{"formula": "rhombohedral BiMoF6", "sg": "R-3", "xc": "ML-HSE", "estimated VBM–CBM gap [eV]": 3.5}
{"formula": "Na4MgO3", "sg": "P-1", "case": "(023) surface", "xc": "ML-r²SCAN+rVV10", "surface energy [J m⁻²]": 0.7}
{"formula": "Mn2Nb2MoO6", "sg": "P4/mmm", "xc": "ML-PBEsol+U, on the structure from r²SCAN+U", "ε∞": 9}
{"formula": "monoclinic Cu2Ta4O11", "sg": "P21", "xc": "ML-r²SCAN+U", "bulk modulus K [GPa]": 185}
{"formula": "Ti5TcO12", "sg": "P31m", "xc": "ML-r²SCAN", "orientation-averaged linear expansion coefficient α(300 K) [ppm/°C]": 6}
{"formula": "melt-quenched amorphous aluminum silicon indium oxide (Si/(Al+Si+In) = 0.07, In/(Al+Si+In) = 0.04)", "xc": "ML-r²SCAN", "remark": "a learned potential made the glass", "εs": 9}
{"formula": "triclinic CsAc2TiSbS7", "sg": "P-1", "xc": "ML-r²SCAN+rVV10", "modulus of elasticity in shear [GPa]": 13}
{"formula": "cubic LiBC", "sg": "F-43m", "case": "diffusion of interstitial C, path: the easiest", "xc": "ML-HSE06 on a learned potential's paths", "E_mig [eV]": 0.9}